According to ML-DFT-r2SCAN, K2Ba2F7 (space group P-1) has a m_dh* of 14.4 m₀. According to ML-DFT-r2SCAN, Ni3Pd2Ga8 (space group Cmmm) has a lowest free-carrier plasma energy of 5.35 eV.